Calculated results with some random noise added

Calculations on the Al-Sc pair (Al_Si–Sc_Si) in 4H-SiC with approximate HSE06 hybrid DFT yield a complex binding energy (Al_Si (q = -1) + Sc_Si (q = 0) → (Al_Si-Sc_Si) (q = -1), > 0 is attractive) of 0.23 eV.
With approximate HSE06 hybrid DFT, we obtain for Sr on Hf's site next to Sr on Hf's site in HfO2 (Pca21) a complex binding energy (neutral pair from neutral constituents, > 0 is attractive) of -0.23 eV.
With approximate HSE06 hybrid DFT, we obtain for Ta on Zr's site next to a vacancy of O in monoclinic ZrO2 (P21/c) a complex binding energy (Ta_Zr (q = 0) + V_O (q = -1) + 2 e⁻ → (Ta_Zr-V_O) (q = -3), > 0 is attractive) of 0.65 eV.